{"formula": "Mg2Mn4Cr5AgS16", "sg": "Imm2", "case": "neutral vacant Mn site, manganese-rich environment", "xc": "ML-r2SCAN+rVV10", "formation energy E_f [eV]": 3.69}
{"formula": "MoTiN", "sg": "Cmmm", "case": "neutral vacant N site, nitrogen-rich environment", "xc": "ML-r2SCAN", "formation energy E_f [eV]": 3.13}